Compound; Space group; System; Theory; Result
Li5Cd8 (110); #217; -; ML-RPBE; H adsorption energy (RPBE) 0.09 eV
W6OCl5 (131); #12; -; ML-r²SCAN; energy of fluorine adsorption with the regularized-restored SCAN (r²SCAN) functional -0.36 eV
YSiF7 (011); #59; -; ML-RPBE; H adsorption energy (RPBE) 1.66 eV
CaMn(AlO3)2 (10-14); #148; -; ML-RPBE; C adsorption energy (RPBE) 3.36 eV
CuMo6Se8 Chevrel phase (10-11); -; -; ML-r²SCAN; energy of hydrogen adsorption with the regularized-restored SCAN (r²SCAN) functional 0.14 eV
Au2In3Sn (0001); #160; -; ML-RPBE; H adsorption energy (RPBE) 0.38 eV
Y2Si; P-62m; (0001) surface; ML-RPBE; H adsorption energy (RPBE) -1.08 eV
Mn12As5 (01-12); #155; -; ML-RPBE; H adsorption energy (RPBE) -0.56 eV
Sc2Ir3Sn2; R3m; (11-23) surface; ML-r²SCAN; energy of hydrogen adsorption with the regularized-restored SCAN (r²SCAN) functional -0.99 eV
AgBa3S6 (2-1-12); #163; -; ML-RPBE; OH adsorption energy using the revised PBE functional of Hammer, Hansen and Nørskov 0.19 eV
Y4Sb3S (01-18); #166; -; ML-RPBE; N adsorption energy (RPBE) 0.42 eV
AgCuZnSnTe4; I-4; (211) surface; an ML model of the study of adsorption in HSE06+D4 (starting from r2SCAN's structures); energy change on oxygen adsorption using the HSE06 hybrid functional with Grimme's D4 dispersion 1.41 eV
CuAsS; Pnma; (001) surface; ML-RPBE; OH adsorption energy using the revised PBE functional of Hammer, Hansen and Nørskov 0.44 eV
Cd2GeS4 (110); #121; -; ML-RPBE; H adsorption energy (RPBE) 0.99 eV
LaIr7; Fm-3m; (111) surface; an ML model of the study of adsorption in HSE06 (starting from r2SCAN's structures); H2O adsorption energy (HSE06) -0.74 eV
TbScGeSiH2 (131); #38; -; an ML model of the study of adsorption in HSE06 (starting from r2SCAN's structures); Ead of H using HSE06 -0.29 eV
Ti2Ga3Al (131); #65; -; ML-r²SCAN; energy of fluorine adsorption with the regularized-restored SCAN (r²SCAN) functional -1.78 eV
Hf3GeN2; P63/mmc; (0001) surface; an ML model of the study of adsorption in HSE06 (starting from r2SCAN's structures); NH3 adsorption energy (HSE06) -1.52 eV
Ta2Ni3Zr (001); #129; -; ML-RPBE; CO adsorption energy using the revised PBE functional of Hammer, Hansen and Nørskov -1.96 eV
Hf4Zn2CN (01-14); #164; -; an ML model of the study of adsorption in HSE06 (starting from r2SCAN's structures); Ead of N using HSE06 -2.51 eV
CoVO3; R3c; (11-20) surface; ML-RPBE; Cl adsorption energy (RPBE) -0.73 eV
Pt3Al2 (110); #139; -; ML-RPBE; OH adsorption energy using the revised PBE functional of Hammer, Hansen and Nørskov -0.35 eV
CaAg6Sn2 (102); #123; -; an ML model of the study of adsorption in HSE06 (starting from r2SCAN's structures); Ead of H using HSE06 0.06 eV
SrCuGa3; I4mm; (111) surface; ML-RPBE; CO adsorption energy using the revised PBE functional of Hammer, Hansen and Nørskov -0.53 eV
WFeSi (112); #62; -; an ML model of the study of adsorption in HSE06+D4 (starting from r2SCAN's structures); energy change on oxygen adsorption using the HSE06 hybrid functional with Grimme's D4 dispersion -1.38 eV
Zn2BiSb3 (001); #19; -; an ML model of the study of adsorption in HSE06+D4 (starting from r2SCAN+rVV10's structures); energy change on sulfur adsorption using the HSE06 hybrid functional with Grimme's D4 dispersion -0.11 eV
C14H16CuN2O6 (11-1); #14; -; an ML model of the study of adsorption in HSE06 (starting from r2SCAN's structures); OH adsorption energy (HSE06) 1.39 eV
Co3Zn2 (101); #92; -; ML-RPBE; H adsorption energy (RPBE) -0.42 eV
SrAgSi; F-43m; (111) surface; ML-RPBE; Cl adsorption energy (RPBE) -2.28 eV
Ti4InAl (010); #12; -; ML-r²SCAN; energy of fluorine adsorption with the regularized-restored SCAN (r²SCAN) functional -2.69 eV
Zn2Ni3P (0001); #166; -; an ML model of the study of adsorption in HSE06+D4 (starting from r2SCAN's structures); energy change on hydrogen adsorption using the HSE06 hybrid functional with Grimme's D4 dispersion -0.65 eV
Ba6SnN2 (010); #15; -; ML-r²SCAN; energy of hydrogen adsorption with the regularized-restored SCAN (r²SCAN) functional -0.80 eV